amorphous Al51Mg36Si13 oxide was studied in ML-DFT-r2SCAN (remark: a learned potential made the glass), where its ΔEf equals -3.02 eV/atom.
amorphous silicon scandium tantalum oxynitride (Si0.69Sc0.18Ta0.13O1.293N0.454) was studied in ML-DFT-r2SCAN (remark: a learned potential made the glass), where its ΔEf equals -2.48 eV/atom.